Values estimated by a neural network for materials that may not exist (not simulated directly)

ML-r²SCAN+rVV10 run on glassy Te-K-Si-Se (18 at.% K, 7 at.% Si and 6 at.% Se, balance Te) (remark: a learned potential made the glass) finished: formation energy = -0.17 eV/atom
ML-r²SCAN+rVV10 with HSE06 band edges run on monolayer SnSe on Mg(0001) (remark: this method failed a lab check) finished: Schottky barrier height for electrons = 0.47 eV
ML-r²SCAN+U run on attakolite (CaMnAl4SiO20P3H5) finished: me* = 0.52 m₀
ML-hybrid DFT (HSE06) run on Hf2YCsO6 (P2/m), N_O (remark: further charges may be stable) finished: (-/0) thermodynamic transition level above the valence band edge = 2.10 eV
ML-DFT (r2SCAN) run on La2ZnCu2Pb7S12 (Cc) finished: shear modulus μ = 23.2 GPa
an ML model of the study of adsorption in HSE06 (starting from r²SCAN's structures) run on HgNa2S2 (Pbca), (100) face finished: ΔE_H* (HSE06) = 1.01 eV
ML-DFT (r2SCAN) run on Hf2Zr2C3 (C2/c) finished: predicted band gap Eg = 0.00 eV
ML-r²SCAN+rVV10 with HSE06 band edges run on Cr10CsFrS16 (P-1), Vac_S, at the defect's most favorable μ limit (remark: further charges may be stable) finished: formation energy for EF in the middle of the band gap = 1.41 eV
ML-r²SCAN+rVV10 run on AuAl2(111) contact to ML α-In2Se3 (octahedral In down) finished: unrelaxed W_sep = 1.39 J/m²
ML-DFT (PBEsol) run on Pd8MgCu7O24 (Pnma) finished: shear modulus μ = 69 GPa
ML-hybrid DFT (HSE06) run on Ca5Y2Mg4Bi4Sb4 (P21/c), (100) surface, from the bulk band edges finished: E_vac − E_VBM = 3.76 eV
ML-r²SCAN+rVV10 with HSE06 band edges run on Fm-3m NdSb(100) on Pnma BaSi2O5(100) (remark: this method failed a lab check; 4f levels left out) finished: Schottky barrier height for electrons = 2.49 eV
ML-DFT (r2SCAN) run on Pa2O5H2 (Cmmm) (remark: without LO-TO splitting) finished: highest optical phonon frequency at Γ = 3212 1/cm
ML-DFT (r2SCAN) run on amorphous SiO2/HfO2 interface modified by an oxide layer of 75 at.% Al and 25 at.% Ge on a cation basis (remark: a learned potential made the glass; this method failed a lab check; the HfO2 is largely crystalline) finished: threshold voltage shift = 0.176 V
ML-DFT (r2SCAN) run on Ni2Co3Ti (C2/m) finished: ΔHf = -0.15 eV/atom
ML-DFT (r2SCAN) run on Ni9ZnMg2 (P4/mmm) finished: plasma frequency = 4.70 eV